Q: What does ML-DFT (r2SCAN) give for calcium manganese nickel nitride (CaMn2Ni3N5) (Cm)?
A: The estimated band gap is 0.00 eV.

Task: estimate the ML-r²SCAN+rVV10 result for P7O17 (P4_2/mnm).
Answer: estimated band gap 1.14 eV